* BaSc₆Ga₂ (space group C2/m): ML-DFT-r2SCAN CIE 1976 lightness 77
* Cr₂Sb (space group Pnma): ML-DFT-r2SCAN CIE 1976 lightness 71
* Y₆In₆Te₃PSe₂S₈ (space group R3m): ML-DFT-r2SCAN CIE 1976 lightness 60
* Ho4GaS3 (space group Pm-3m): ML-DFT-r2SCAN CIE 1976 lightness 69
* TaPtGa (space group P-6m2): ML-DFT-r2SCAN CIE 1976 lightness 76
* ZrPt₂Al₃ (space group Pmc2₁): ML-DFT-r2SCAN CIE 1976 lightness 78
* LaZnPtGa (space group P-6m2): ML-DFT-r2SCAN CIE 1976 lightness 76
* Ca₂LaGeP (space group P4/mmm): ML-DFT-r2SCAN CIE 1976 lightness 68